formula & symmetry & method & remark & result \\
\hline
Na$_3$In$_2$Sn$_4$SbBr$_{16}$ & P1 & ML-r2SCAN+rVV10 & - & E$_{CB2}$ − E$_{CB1}$ 0.14 eV \\
P63/mmc NbSe2(0001) on C2/c V2Se9(110) & - & ML-r2SCAN+rVV10 & - & interfacial dipole 0.60 eV \\
ZrFe$_5$P$_3$ & Pnma & ML-r²SCAN & - & minimum plasma energy ħω_p 1.23 eV \\
MgPtAuAg & P4mm & ML-r²SCAN & - & minimum plasma energy ħω_p 6.63 eV \\
Na4RuP4H2 & C2/m & ML-r²SCAN & - & bulk-to-shear modulus ratio 1.66 \\
Ba3ScZn4BPt6 & P21 & ML-r²SCAN & - & imaginary part of the dielectric constant due to interband transitions at 1.5 eV 20.6 \\
Al$_3$CoPoO$_8$ & I4$_1$cd & ML-r2SCAN + spin-orbit coupling & - & spin splitting of the conduction band 8.7 meV \\
Pt4ZnGe3 & Pm & ML-r²SCAN & - & CIE L* 77.0 \\
Na3Pb & Fm-3m & ML-r2SCAN+rVV10 & - & vibrational Helmholtz free energy at 50 K 16.2 meV per atom \\
NiNb2O6 & Fm-3m & ML-HSE06 & - & net magnetic moment μ 0.000 μB per atom \\
K$_4$NbV$_3$Cd$_4$O$_{16}$ & Cmcm & ML-r²SCAN & - & r2SCAN band gap without spin-orbit coupling 3.44 eV \\
Mg$_2$Al$_6$HgS$_{12}$ & Pccn & ML-r2SCAN+rVV10 & - & E(VB) − E(VB−1) 0.001 eV \\
YInTe$_3$ & F$\bar{4}$3m & ML-r2SCAN+rVV10 & - & mean vibrational frequency 105 cm^-1 \\
V/AlN(0001) & - & ML-r2SCAN with HSE06 band edges & this method failed a lab check & hole barrier height 3.06 eV \\
Sc$_8$Sb$_4$Se$_3$ & C2/m & ML-r²SCAN & - & average speed of sound 3.23 km s⁻¹ \\
Cs$_{14}$GeSe$_9$S$_7$ & Cc & ML-r2SCAN shifted to the HSE06 gap & - & refractive index at 589 nm 2.03 \\